Approximate values from a learned model for possibly hypothetical materials (not calculations)

Q: What does ML-r2SCAN with HSE06 band edges give for Mn on Sn's site in Ag2ZnSnS4 in I-4 (remark: further charges may be stable)?
A: The (0/1-) CTL above the VBM is 0.84 eV.

Q: What does ML-HSE give for C on P's site in BaMg2P2 in P-3m1 (remark: further charges may be stable)?
A: The (0/1-) CTL above the VBM is 0.77 eV.

Task: estimate the ML-r2SCAN+rVV10 with HSE06 band edges result for As on Cu's site in CuGaGe2As4 in I-4 (remark: further charges may be stable).
Answer: (0/1-) CTL above the VBM 0.84 eV

Q: What does ML-HSE give for Ga on Ge's site in Hg2GeO4 in Fddd (remark: further charges may be stable)?
A: The (0/1-) CTL above the VBM is 0.58 eV.

Q: What does ML-HSE give for Si incorporated on the As sublattice (Si_As) in Cd₃(AsO₄)₂ in P2₁/c (remark: further charges may be stable)?
A: The (0/1-) CTL above the VBM is 1.01 eV.

Task: estimate the ML-r2SCAN with HSE06 band edges result for Nb incorporated on the Zr sublattice (Nb_Zr) in Ca₂ZrO₄ in Pbam (remark: further charges may be stable).
Answer: (0/1-) CTL above the VBM 5.10 eV

Task: estimate the ML-r2SCAN with HSE06 band edges result for C on O's site in Li2O in Pnma (remark: further charges may be stable).
Answer: (0/1-) CTL above the VBM 3.75 eV

Task: estimate the ML-r2SCAN+rVV10 with HSE06 band edges result for a Sr self-interstitial (Srᵢ) in SrB₂O₄ in Aea2 (remark: further charges may be stable).
Answer: (0/1-) CTL above the VBM 6.13 eV

Q: What does ML-HSE give for Fe incorporated on the Ta sublattice (Fe_Ta) in YTaO₄ in C2/c (remark: further charges may be stable)?
A: The (0/1-) CTL above the VBM is 1.35 eV.

Task: estimate the ML-HSE result for Mg incorporated on the Y sublattice (Mg_Y) in YF₃ in P6₃/m (remark: further charges may be stable).
Answer: (0/1-) CTL above the VBM 1.78 eV

Q: What does ML-r2SCAN with HSE06 band edges give for Rh incorporated on the Sc sublattice (Rh_Sc) in ReO3-type ScF₃ (remark: further charges may be stable)?
A: The (0/1-) CTL above the VBM is 5.99 eV.

Q: What does ML-r2SCAN with HSE06 band edges give for S on In's site in In2S3 in I41/amd (remark: further charges may be stable)?
A: The (0/1-) CTL above the VBM is 1.29 eV.

Task: estimate the ML-r2SCAN with HSE06 band edges result for Li incorporated on the Zn sublattice (Li_Zn) in ZnBe₃Se₄ in P-43m (remark: further charges may be stable).
Answer: (0/1-) CTL above the VBM 0.31 eV

Q: What does ML-r2SCAN+rVV10 with HSE06 band edges give for La on Se's site in Mg2TeSe in P3m1 (remark: further charges may be stable)?
A: The (0/1-) CTL above the VBM is 2.33 eV.

Q: What does ML-r2SCAN with HSE06 band edges give for a vacant Cu site (Va_Cu) in CuAlH₂ in P6₃/mmc (remark: further charges may be stable)?
A: The (0/1-) CTL above the VBM is 0.16 eV.

Q: What does ML-HSE give for a vacant Tl site (Va_Tl) in TlHF₂ in I4/mcm (remark: further charges may be stable)?
A: The (0/1-) CTL above the VBM is 0.64 eV.

Task: estimate the ML-r2SCAN+rVV10 with HSE06 band edges result for Nb incorporated on the Hf sublattice (Nb_Hf) in HfS₃ in Cmcm (remark: further charges may be stable).
Answer: (0/1-) CTL above the VBM 1.63 eV

Task: estimate the ML-r2SCAN with HSE06 band edges result for Li on Ca's site in SrCaSn in Pnma (remark: further charges may be stable).
Answer: (0/1-) CTL above the VBM 0.00 eV

Task: estimate the ML-r2SCAN with HSE06 band edges result for interstitial N in SrHfN2 in P4/nmm (remark: further charges may be stable).
Answer: (0/1-) CTL above the VBM 1.41 eV

Task: estimate the ML-HSE result for Al vacancy in AlCaAsO in P4/nmm (remark: further charges may be stable).
Answer: (0/1-) CTL above the VBM 0.25 eV

Q: What does ML-HSE give for F on O's site in C14H13N5O5 in P-1 (remark: further charges may be stable)?
A: The (0/1-) CTL above the VBM is 1.95 eV.

Q: What does ML-HSE give for Al incorporated on the Ge sublattice (Al_Ge) in Ge₃N₄ in P31c (remark: further charges may be stable)?
A: The (0/1-) CTL above the VBM is 0.75 eV.

Task: estimate the ML-HSE result for S on Hg's site in Na2HgS2 in Pbca (remark: further charges may be stable).
Answer: (0/1-) CTL above the VBM 2.00 eV

Task: estimate the ML-HSE result for Al incorporated on the Ge sublattice (Al_Ge) in GeSi₇ in P-43m (remark: further charges may be stable).
Answer: (0/1-) CTL above the VBM 0.03 eV